- non-crystalline Te₀.₉₂Bi₀.₀₈: ML-r²SCAN+D3 (remark: a learned potential made the glass) energy of formation (E_form) 0.06 eV per atom
- non-crystalline Mg₀.₅₁Si₀.₄₃Y₀.₀₆O₁.₄₆: ML-r2SCAN meta-GGA (remark: a learned potential made the glass) energy of formation (E_form) -3.00 eV per atom
- amorphous Sb24Si4Se66Te6: ML-r²SCAN+D3 (remark: a learned potential made the glass) energy of formation (E_form) -0.12 eV per atom
- non-crystalline silicon titanium oxynitride (Ti/(Si+Ti) = 0.32, N/(N+O) = 0.09): ML-r2SCAN meta-GGA (remark: a learned potential made the glass) energy of formation (E_form) -2.75 eV per atom
- non-crystalline Se₀.₅₆Te₀.₂Ga₀.₁₄Sb₀.₁: ML-r²SCAN+D3 (remark: a learned potential made the glass) energy of formation (E_form) -0.20 eV per atom
- amorphous Sb oxynitride with 9% N: ML-r2SCAN meta-GGA (remark: a learned potential made the glass) energy of formation (E_form) -1.52 eV per atom
- non-crystalline Se₀.₄₃Ge₀.₄₂Te₀.₁₅: ML-r²SCAN+D3 (remark: a learned potential made the glass) energy of formation (E_form) -0.10 eV per atom
- amorphous gallium-antimony-sulfur (43 at.% Ga, 10 at.% Sb and 47 at.% S): ML-r²SCAN+D3 (remark: a learned potential made the glass) energy of formation (E_form) -0.56 eV per atom
- non-crystalline Bi₀.₃₆As₀.₃₂Ge₀.₁₇Ga₀.₁₅: ML-r²SCAN+D3 (remark: a learned potential made the glass) energy of formation (E_form) -0.20 eV per atom
- amorphous As13Sb17Te70: ML-r²SCAN+D3 (remark: a learned potential made the glass) energy of formation (E_form) 0.06 eV per atom
- non-crystalline Ti₀.₅₇Al₀.₃₄Si₀.₀₉O₁.₈₃: ML-r2SCAN meta-GGA (remark: a learned potential made the glass) energy of formation (E_form) -2.97 eV per atom
- non-crystalline Ge₀.₄₆As₀.₃₄Te₀.₂: ML-r²SCAN+D3 (remark: a learned potential made the glass) energy of formation (E_form) 0.07 eV per atom